Estimates for ideal, clean interfaces

LaNi2(100) (Fd-3m)/Nb3Au(100) (Pm-3n) interface | surrogate r2SCAN+rVV10 | separation work 3.9 J m⁻²
Y3Ge5(001) (Fdd2)/Ta2B(001) (I4/mcm) interface | surrogate r2SCAN+rVV10 | separation work 4.2 J m⁻²